Surrogate-model predictions

polar orthorhombic HfO2, Mg at a site normally held by Hf immediately neighbouring a single P atom replacing Hf / estimated HSE06 / binding energy of the -3 complex: 0.12 eV